ML-r²SCAN predicts that In2Ca4Ba3O15 in I4_1/a (remark: without LO-TO splitting) has a highest optical phonon frequency at Γ of 883 1/cm.

ML-r²SCAN predicts that NbP3O9 in Cc (remark: without LO-TO splitting) has a highest optical phonon frequency at Γ of 1310 1/cm.

ML-r²SCAN gives La2Si3O9 in P-1 (remark: without LO-TO splitting) a highest optical phonon frequency at Γ of 1060 1/cm.

ML-r²SCAN predicts that Ag3CeRb5P4 in Cmce (remark: without LO-TO splitting) has a highest optical phonon frequency at Γ of 325 1/cm.

ML-r²SCAN+U gives CaMnS2O8 in C2/m (remark: without LO-TO splitting) a highest optical phonon frequency at Γ of 1232 1/cm.

ML-r²SCAN gives MgV2O6 in R-3 (remark: without LO-TO splitting) a highest optical phonon frequency at Γ of 925 1/cm.

ML-r²SCAN+rVV10 predicts that SnLi6Sb2Se9 in P3m1 (remark: without LO-TO splitting) has a highest optical phonon frequency at Γ of 365 1/cm.

ML-r²SCAN+rVV10 gives Ga3In3ZnLi6Te13 in P2_1/c (remark: without LO-TO splitting) a highest optical phonon frequency at Γ of 347 1/cm.

ML-HSE predicts that Nb2GaSbO9 in Cmc21 (remark: without LO-TO splitting) has a highest optical phonon frequency at Γ of 936 1/cm.

ML-r²SCAN predicts that RbSn3TaO9 in P-6c2 (remark: without LO-TO splitting) has a highest optical phonon frequency at Γ of 829 1/cm.

ML-r²SCAN predicts that Cr2VMn2As6 in Pnnm (remark: without LO-TO splitting) has a highest optical phonon frequency at Γ of 287 1/cm.

ML-PBEsol+U predicts that SrMoO4 in C2/c (remark: without LO-TO splitting) has a highest optical phonon frequency at Γ of 901 1/cm.

ML-r²SCAN gives Tm3BO3N2 in C2 (remark: without LO-TO splitting) a highest optical phonon frequency at Γ of 1381 1/cm.

ML-r²SCAN+U predicts that MoFe5Nb10O41 in R3m (remark: without LO-TO splitting) has a highest optical phonon frequency at Γ of 1045 1/cm.

ML-r²SCANh predicts that Mo3In2O12 in C2/c (remark: without LO-TO splitting) has a highest optical phonon frequency at Γ of 1010 1/cm.

ML-r²SCAN+U gives SnLiSr2Ba2O10 in P-1 (remark: without LO-TO splitting) a highest optical phonon frequency at Γ of 943 1/cm.